Throughout this document, values are a machine-learned model's estimates of what the named functional would produce, not calculations or measurements. Some random noise has been added.

Estimated HSE06 binding energy E_b for neutral defects (isolated defects minus complex) for the (Wᵢ + Ti(Si)) complex in Si (elemental silicon): 1.70 eV.
In the estimated HSE06 description of a pair made of a Pt substitutional on Ge and interstitial W (Pt_{Ge}–W_{i}) in zinc-blende SiGe (F-43m, #216, modeled as an ordered alloy), the binding energy Eb (neutral pair from neutral constituents, positive means attraction) is 1.56 eV.
We consider diamond cubic Si containing oxygen at an interstitial site attached to the vacancy-dopant cluster B4V (remark: all defects neutral), for which the estimated HSE06 binding energy of the added interstitial is 1.80 eV.
The entry for Sr on Ge's site next to interstitial H in zinc-blende SiGe (F-43m, an ordered alloy) records the estimated HSE06 Eb (neutral defects, > 0 is attractive) as 2.8 eV.
If estimated HSE06 is used for the dopant-decorated vacancy Al2GeV in Si (remark: all defects neutral), the resulting total cluster binding energy is 3.48 eV.
Estimated HSE06 puts the pair binding energy (neutral pair from neutral constituents, energy released on pairing) for Sb on Si's site next to interstitial Ru in zinc-blende SiGe (F-43m, an ordered alloy) at about 0.03 eV.
With the estimated HSE06 functional, the binding energy E_b for neutral defects (positive means attraction) for a B–Co defect pair (Bᵢ–Coᵢ) in diamond-cubic Ge (Fd-3m, No. 227) works out to 2.0 eV.
In this work, the complex binding energy (neutral defects, energy released on pairing) for the Sc_i–Sc_Ge center in zinc-blende Si0.5Ge0.5 (#216, ordered alloy) at the estimated HSE06 level is about 2.38 eV.
The estimated HSE06 functional places the pairing energy for neutral pair from neutral constituents (positive if bound) for the Bi–S complex (Bi_Ge–S_Ge) in zinc-blende SiGe (an ordered alloy) at 0.58 eV.
The E_b (neutral defects, isolated defects minus complex) for C on Ge's site next to Fe on Ge's site in zinc-blende SiGe (F-43m, an ordered alloy), according to estimated HSE06, is 0.37 eV.
If estimated HSE06 is used for a defect pair of substitutional Bi on the Ge site and substitutional Br on the Ge site in zinc-blende SiGe (F-43m, chemically ordered alloy), the resulting pairing energy (positive if bound) for neutral defects is 0.8 eV.
